Output of a DFT surrogate for materials that may not exist (not first-principles results).

[ML-r²SCAN] Au2Co4GaSi in R-3m, (0001) surface: workfunction = 4.73 eV
[ML-HSE] Y3TeO7 in Cmcm: estimated energy gap = 0.00 eV